cubic In₄S₄Sn (space group Pa3̄), In–Sn exchange defect, charge: 0 / ML-r2SCAN+rVV10 / total energy change on exchanging the positions of two nearby atoms: 0.6 eV
rhombohedral Mg₄S₁₃Tb₆ (space group R3̄m), S–Mg exchange defect, charge: 0 / ML-r2SCAN / total energy change on exchanging the positions of two nearby atoms: 4.4 eV
orthorhombic O₅SeZr (space group Pnma), Zr–Se exchange defect, charge: 0 / ML-r2SCAN / total energy change on exchanging the positions of two nearby atoms: 3.4 eV
orthorhombic Al₃Ti₂ (space group Cmce), Al–Ti exchange defect, charge: 0 / ML-r2SCAN / total energy change on exchanging the positions of two nearby atoms: 1.4 eV
hexagonal AlSiTc₂ (space group P6₃/mmc), Al–Tc exchange defect, charge: 0 / ML-r2SCAN / total energy change on exchanging the positions of two nearby atoms: 1.4 eV
orthorhombic O₅PV (space group Pnma), P–V exchange defect, charge: 0 / ML-r2SCAN / total energy change on exchanging the positions of two nearby atoms: 2.0 eV
monoclinic NbO₅V (space group C2), V–Nb exchange defect, charge: 0 / ML-r2SCAN+U / total energy change on exchanging the positions of two nearby atoms: 0.7 eV
monoclinic BeCa₃O₁₀TeY₂ (space group P2₁/m), Ca–Be exchange defect, charge: 0 / ML-r2SCAN+U / total energy change on exchanging the positions of two nearby atoms: 2.8 eV
Sb3Zr2O7 (space group I4/mmm), Zr and Sb on each other's sites, charge: 0 / ML-r2SCAN / total energy change on exchanging the positions of two nearby atoms: 2.4 eV
tetragonal B₂S₄Zn (space group I4̄), B–Zn exchange defect, charge: 0 / ML-r2SCAN+rVV10 / total energy change on exchanging the positions of two nearby atoms: 1.9 eV
tetragonal B₂CaNi₂Y (space group I4/mmm), B–Ni exchange defect, charge: 0 / ML-r2SCAN / total energy change on exchanging the positions of two nearby atoms: 1.5 eV
monoclinic Bi₆Cl₆MoO₉ (space group P2₁/m), Mo–Bi exchange defect, charge: 0 / ML-r2SCAN / total energy change on exchanging the positions of two nearby atoms: 3.0 eV
orthorhombic Pd₅Te₃ (space group Cmcm), Te–Pd exchange defect, charge: 0 / ML-r2SCAN / total energy change on exchanging the positions of two nearby atoms: 2.0 eV
monoclinic Te₂W (space group P2₁/m), W–Te exchange defect, charge: 0 / ML-r2SCAN+rVV10 / total energy change on exchanging the positions of two nearby atoms: 5.2 eV
monoclinic CuGeO₇SiSr₂ (space group P2₁/m), Cu–Ge exchange defect, charge: 0 / ML-r2SCAN / total energy change on exchanging the positions of two nearby atoms: 2.1 eV
cubic CoHfNiTi (space group F4̄3m), Ni–Hf exchange defect, charge: 0 / ML-r2SCAN / total energy change on exchanging the positions of two nearby atoms: 1.5 eV
orthorhombic Al₆HfNbTiZr (space group Amm2), Zr–Al exchange defect, charge: 0 / ML-r2SCAN / total energy change on exchanging the positions of two nearby atoms: 1.8 eV
rhombohedral Mg₂PdZn₃ (space group R3̄m), Pd–Zn exchange defect, charge: 0 / ML-r2SCAN / total energy change on exchanging the positions of two nearby atoms: 0.7 eV
BaCu2Si2 (space group I4/mmm), Cu and Si on each other's sites, charge: 0 / ML-r2SCAN / total energy change on exchanging the positions of two nearby atoms: 0.7 eV
tetragonal Ba₅Bi₂O₂ (space group P4/mmm), Bi–Ba exchange defect, charge: 0 / ML-r2SCAN+rVV10 / total energy change on exchanging the positions of two nearby atoms: 5.8 eV
cubic AlRu (space group Pm3̄m), Al–Ru exchange defect, charge: 0 / ML-r2SCAN / total energy change on exchanging the positions of two nearby atoms: 2.1 eV
orthorhombic GeW₂ (space group Cmcm), Ge–W exchange defect, charge: 0 / ML-r2SCAN / total energy change on exchanging the positions of two nearby atoms: 2.2 eV
triclinic Cu₁₁O₂₄Y₆ (space group P1̄), O–Cu exchange defect, charge: 0 / ML-r2SCAN / total energy change on exchanging the positions of two nearby atoms: 4.1 eV
tetragonal Co₃Mo (space group I4̄), Co–Mo exchange defect, charge: 0 / ML-r2SCAN / total energy change on exchanging the positions of two nearby atoms: 0.7 eV
cubic Co₄Fe₃LaO₁₂ (space group Im3̄), Co–Fe exchange defect, charge: 0 / ML-r2SCAN+U / total energy change on exchanging the positions of two nearby atoms: 0.6 eV
monoclinic BaLa₂O₁₂Te₄ (space group P2₁/c), Ba–La exchange defect, charge: 0 / ML-r2SCAN / total energy change on exchanging the positions of two nearby atoms: 1.1 eV
orthorhombic MoS₆W (space group Amm2), Mo–W exchange defect, charge: 0 / ML-r2SCAN / total energy change on exchanging the positions of two nearby atoms: 0.0 eV
tetragonal Ca₃Se₄Sn (space group P4/mmm), Ca–Sn exchange defect, charge: 0 / ML-r2SCAN+rVV10 / total energy change on exchanging the positions of two nearby atoms: -0.1 eV
orthorhombic GeTi₃ (space group Cmcm), Ge–Ti exchange defect, charge: 0 / ML-r2SCAN / total energy change on exchanging the positions of two nearby atoms: 2.3 eV
tetragonal Bi₄Cu₂LaY (space group P4mm), Y–Cu exchange defect, charge: 0 / ML-r2SCAN+rVV10 / total energy change on exchanging the positions of two nearby atoms: 2.6 eV
V2MnB2 (space group Immm), B and Mn on each other's sites, charge: 0 / ML-r2SCAN / total energy change on exchanging the positions of two nearby atoms: 4.0 eV
orthorhombic La₃Mg₄Pd₄ (space group Immm), Mg–Pd exchange defect, charge: 0 / ML-r2SCAN / total energy change on exchanging the positions of two nearby atoms: 0.9 eV